N2SrZn2 [P-3m1, no. 164] was studied in ML-DFT (r2SCAN), where its isotropic average of the lattice thermal conductivity tensor at room temperature without isotopic disorder (phonon Boltzmann equation, r2SCAN meta-GGA) equals 8.5 W/(m·K).
O8RbTa3 [P2_1/m, no. 11] (evaluated at temperature T = 300 K) was studied in ML-DFT (r2SCAN), where its κL (isotopically pure) equals 2.21 W/(m·K).